Surrogate-model predictions for known or invented materials (not simulated directly):

ML-r2SCAN+rVV10 run on P63mc BeO(11-20) on Fm-3m CaF2(111) finished: interface dipole = 1.03 eV
ML-r2SCAN meta-GGA run on Mg3Ta2Ga2Si (magnesium tantalum gallium silicide) in P-31m, trigonal, V_Ta^× center, Ta-rich conditions finished: unrelaxed formation energy = 2.47 eV